Surrogate-model predictions

| Crystal | Method | Remark | Work per unit area to separate the interface into two free surfaces [J/m^2] |
|---|---|---|---|
| MoP(10-10) [P-6m2] deposited on TaC(100) [Fm-3m] | estimated r2SCAN+rVV10 | - | 2.18 |
| P3221 CaIr2P2(0001) on Fm-3m Na2O(111) | estimated r2SCAN+rVV10 | - | 0.72 |
| BaSiF6(10-10) [R-3m] deposited on HfGeO4(001) [I4_1/a] | estimated r2SCAN+rVV10 | - | 0.56 |
| TaNi3(001) [Pmmn] deposited on LuIr2(100) [Fd-3m] | estimated r2SCAN+rVV10 | - | 4.09 |
| YB6(111) [Pm-3m] deposited on Co2AlSi2(01-11) [P-3m1] | estimated r2SCAN+rVV10 | - | 2.13 |
| BaO2(110) [I4/mmm] deposited on GeTe(100) [Fm-3m] | estimated r2SCAN+rVV10 | - | 0.47 |
| MgBe2N2(0001) [P-3m1] deposited on BN(0001) [P6_3/mmc] | estimated r2SCAN+rVV10 | - | 0.29 |
| Fe(100) [Im-3m] deposited on Ni3Se2(11-20) [R32] | estimated r2SCAN+rVV10 | - | 3.47 |
| Nd2O2Se(0001) [P-3m1] deposited on RbPrSe2(0001) [R-3m] | estimated r2SCAN+rVV10 | - | 0.2 |
| NbGe2(10-10) [P6_222] deposited on Cu(111) [Fm-3m] | estimated r2SCAN+rVV10 | - | 2.57 |
| Si3N4(0001) [P6_3/m] deposited on Xe(111) [Fm-3m] | estimated r2SCAN+rVV10 | - | 0.27 |
| Sc2Te3(001) [Fddd] deposited on CaMg2N2(10-11) [P-3m1] | estimated r2SCAN+rVV10 | - | 0.94 |
| GeSe(001) [Pnma] deposited on La2Zr2O7(110) [Fd-3m] | estimated r2SCAN+rVV10 | - | 0.6 |
| TbZn(110) [Pm-3m] deposited on PtTe2(0001) [P-3m1] | estimated r2SCAN+rVV10 | - | 1.64 |
| InGaSb2(100) [P-4m2] [zincblende (110)] deposited on Zn2SnO4(100) [Imma] [spinel (110)] | estimated r2SCAN+rVV10 | - | 1.24 |
| Fd-3m PrMg2(110) on C2/m CuAl(11-2) | estimated r2SCAN+rVV10 | - | 2.76 |
| ThTe(110) [Pm-3m] deposited on V3Sb(110) [Pm-3n] | estimated r2SCAN+rVV10 | - | 3.1 |
| Fe3Al2Si4(001) [Cmcm] deposited on TiIr3(110) [Pm-3m] | estimated r2SCAN+rVV10 | - | 5.33 |
| Fddd TiGe2(111) on Fm-3m InTe(111) | estimated r2SCAN+rVV10 | - | 0.99 |
| GeSe(001) [Pnma] deposited on RbDyO2(10-14) [R-3m] | estimated r2SCAN+rVV10 | - | 0.56 |
| Pb(100) [Fm-3m] deposited on CaPtF6(11-20) [R-3] | estimated r2SCAN+rVV10 | this method failed a lab check: work of separation | 1.01 |
| ThNi2(0001) [P6/mmm] deposited on Rh(100) [Fm-3m] | estimated r2SCAN+rVV10 | - | 4.43 |
| TiSi2(001) [Fddd] deposited on YPt3(110) [Pm-3m] | estimated r2SCAN+rVV10 | - | 4.55 |
| Zr3Te(101) [I-4] deposited on KAuO2(010) [Pmmm] | estimated r2SCAN+rVV10 | this method failed a lab check: work of separation | 1.85 |
| IrSi(101) [Pnma] deposited on CaAg(001) [Cmcm] | estimated r2SCAN+rVV10 | - | 2.36 |
| AuSn4(110) [Ccce] deposited on Sr2Nb5O9(001) [P4/mmm] | estimated r2SCAN+rVV10 | - | 0.96 |
| Au(111) [Fm-3m] deposited on Ta5Ge3(110) [I4/mcm] | estimated r2SCAN+rVV10 | - | 3.45 |
| TiTc(100) [Pm-3m] deposited on Ti9Se2(010) [Pbam] | estimated r2SCAN+rVV10 | - | 4.13 |
| Cu2CdGeTe4(001) [I-42m] deposited on SrZrO3(110) [Pm-3m] | estimated r2SCAN+rVV10 | - | 0.66 |
| NaLuS2(0001) [R-3m] deposited on PbI2(0001) [P6_3mc] | estimated r2SCAN+rVV10 | - | 0.23 |
| ScB12(110) [Fm-3m] deposited on PrHg(110) [Pm-3m] | estimated r2SCAN+rVV10 | - | 3.04 |
| ScGe(001) [Cmcm] deposited on FePt(100) [P4/mmm] | estimated r2SCAN+rVV10 | - | 3.64 |